Estimated by a model fitted to DFT

compound, functional, ideal work of separation (W_sep) [J/m2]
film of R-3m NaScO2(0001) on P6_3mc ZnO(0001)A, ML-r2SCAN+rVV10, 1.52
film of Pm-3m TmAu(110) on P4/mbm Ta3B2(100), ML-r2SCAN+rVV10, 3.2